Surrogate-model predictions

compound; system; theory; migration barrier [eV]
3C-silicon carbide; interstitial Ta (Ta_i) diffusion, neutral charge state; surrogate r2SCAN; 1.64